Values estimated by a neural network for real and hypothetical materials:

With ML-DD-r2SCANH with spin-orbit coupling, we obtain for IrN3F2 in Pmmn, no. 59 a predicted band gap of 4.43 eV.
With ML-r2SCAN meta-GGA, we obtain for the (210) HfPdGe surface in P21/m, no. 11 a γ_surf of 1.65 J/m².
With ML-r2SCAN meta-GGA, we obtain for Ba2CaYMg2In4Au2 in P-3m1 a plasma frequency of 2.96 eV.
With ML-r2SCAN with HSE06 band edges, we obtain for Pm on Pt's site in PtO2 in Pnnm (remark: further charges may be stable; 4f levels left out) a (0/-) level relative to the valence band maximum of 0.10 eV.
With ML-DD-r2SCANH with spin-orbit coupling, we obtain for Na2Mg3CdGa2Se8 in P3m1 a predicted band gap of 1.78 eV.
With ML-r2SCAN meta-GGA, we obtain for HfCuSiP in P4/nmm a plasma frequency of 3.51 eV.
With ML-r2SCAN meta-GGA, we obtain for amorphous 46.1Ta2O5–27.8Al2O3–19.1HfO2–7SiO2 (mol%) (remark: a learned potential made the glass) a total dielectric constant (electronic + ionic) of 13.6.
With ML-r2SCAN+rVV10 with HSE06 band edges, we obtain for monolayer PdSe2 on Ag(100) (remark: this method failed a lab check) a Φ_Bn of 0.68 eV.
Calculations on I-42d ZnGeP2(100) on Fm-3m CaTe(100) with ML-r2SCAN+rVV10 with HSE06 band edges yield a ΔE_v (ZnGeP2 relative to CaTe) of 0.16 eV.
With ML-r2SCAN+rVV10, we obtain for Li(N2H4)2(BH4) in Pca21, no. 29 an effective mass of holes of 8.7 m₀.
With ML-r2SCAN meta-GGA, we obtain for the (10-11) LiGeTa2O6 surface in R3m, no. 160 a H adsorption energy (r2SCAN) of -0.48 eV.
With ML-r2SCAN meta-GGA, we obtain for NiRh4Si2 in R-3m a modulus of elasticity in shear of 93 GPa.
Calculations on neutral V_Ag in Ag2HgSnSe4 in I-4, no. 82 (Ag-rich conditions) with ML-r2SCAN+rVV10 yield a formation energy E_f of 0.59 eV.
With ML-r2SCAN+rVV10 with HSE06 band edges, we obtain for Au(001)/AlN(10−10) (wurtzite structure) a Φ_Bn of 3.43 eV.
With ML-r2SCAN meta-GGA, we obtain for amorphous 96.4SiO2–3.6Sc2O3 (mol%) (remark: a learned potential made the glass) a predicted E_g including tail states of 4.99 eV.
With ML-r2SCAN meta-GGA, we obtain for an amorphous SiO2/HfO2 gate stack with 75% In–25% Nd oxide dipole layer (remark: a learned potential made the glass; this method failed a lab check; the HfO2 is largely crystalline) a ΔVt of -0.275 V.
Calculations on the (131) Mn2Rh3Sn surface in Cmmm, no. 65 with ML-r2SCAN meta-GGA yield a γ_surf of 1.70 J/m².
Calculations on the (0001) surface of La4O2S in R-3m with ML-RPBE yield a N adsorption energy (RPBE) of -1.98 eV.
With ML-RPBE, we obtain for the (001) CeCr2Si2C surface in P4/mmm, no. 123 a CO adsorption energy using the revised PBE functional of Hammer, Hansen and Nørskov of -1.33 eV.
Calculations on amorphous 47SrO–31SiO2–17MgO–5TiO2 (mol%) with ML-r2SCAN meta-GGA (remark: a learned potential made the glass) yield a formation energy of -3.16 eV per atom.
Calculations on the (001) surface of Y2Hf3Ti2N5 in Cmm2 with ML-r2SCAN+rVV10 yield a γ_surf of 2.16 J/m².
With ML-r2SCAN meta-GGA, we obtain for KMnTe2 in P3m1, no. 156 a predicted band gap of 0.00 eV.
Calculations on Ir(111)/Ga2O3(010) (β-gallia structure) with ML-r2SCAN+rVV10 (remark: this method failed a lab check) yield an interfacial work of separation of 2.09 J/m².
Calculations on MgAl4N4 in R-3m with ML-r2SCAN meta-GGA yield a predicted band gap of 0.62 eV.
With ML-r2SCAN with HSE06 band edges, we obtain for Mg_Ga in GaNbO4 in C2/m, no. 12 (remark: further charges may be stable) a (0/-) level relative to the valence band maximum of 1.05 eV.
With ML-r2SCAN+rVV10, we obtain for C5H9N3 in P21/c, no. 14 a predicted band gap of 4.33 eV.
With ML-r2SCAN meta-GGA, we obtain for amorphous Ga0.8Ta0.15Al0.05O1.1N0.367 (remark: a learned potential made the glass) a predicted E_g including tail states of 2.73 eV.
Calculations on LiAc2BiO6 in P21/c, no. 14 with ML-evGW0 yield a predicted band gap of 4.17 eV.
With ML-r2SCAN+rVV10, we obtain for the Ag3PSe4(010)/AgGaS2(101) interface, fit 2 (remark: this method failed a lab check) an interfacial work of separation of 0.52 J/m².
With an ML model of a learned potential, we obtain for amorphous Si38Al27Y19Ta16 oxide a density of 3.95 g/cm3.
With ML-GGA-PBEsol, we obtain for Mn4AlSi3 in Cmcm, no. 63 a room-temperature resistivity of 61 μΩ-cm.
With ML-r2SCAN+rVV10, we obtain for amorphous Si0.55Mg0.34Sc0.11O0.657N0.632 (remark: a learned potential made the glass) a Young's modulus of 150 GPa.